Surrogate-model predictions

We ran estimated HSE06 on a complex of S at an O site and a Te_O substitution in α-Al2O3 and found that its complex binding energy with E_F at mid-gap is 0.52 eV.
When Cl(As) diffusing via V(As) [-1] in GaAs in F-43m (zinc-blende) is calculated with ML-r2SCAN, the kinetic barrier to long-range diffusion is 2.76 eV.
When substitutional Al on the Hf sublattice next to Na on the Zr site in Hf0.5Zr0.5O2 in hafnia's polar orthorhombic form, with Hf and Zr in alternate (001) planes is calculated with ML-HSE06, the E_B (neutral) is 1.4 eV.
When a complex of a substitutional Ag impurity at the Ti site and vanadium in an interstitial position in anatase (TiO2) is calculated with surrogate HSE, the complex binding energy (positive means attraction) for Ag_Ti^{-3} + vanadium_i^{+1} ⇌ (Ag_Ti–vanadium_i)^{-2} is 0.75 eV.